ML-r²SCAN gives ZnInHfN3 (P21) an E_coh of 4.87 eV atom⁻¹.